Sr3GaN3 in Pnma, interstitial Sr, in the growth that favours it most
functional: ML-r2SCAN with HSE06 band edges
remark: further charges may be stable
formation energy (EF = Eg/2): 3.14 eV

tetragonal Hg2Cd2ZnS5 in I-4m2, Cd vacancy defect, in the growth limit that most favours this defect
functional: ML-r2SCAN+rVV10 with HSE06 band edges
remark: further charges may be stable
formation energy (EF = Eg/2): 1.71 eV